{"formula": "YTa(PO4)2(SO4)", "sg": "Cc, no. 9", "xc": "ML-r2SCAN", "hole mass [m_e]": 5.5}